Surrogate-model predictions

Calculations on the Nb_Hf-Mn_i pair in monoclinic HfO2 with surrogate HSE06 (remark: shallow levels aren't counted) yield a ε(+2/+1) − E_V of 3.14 eV.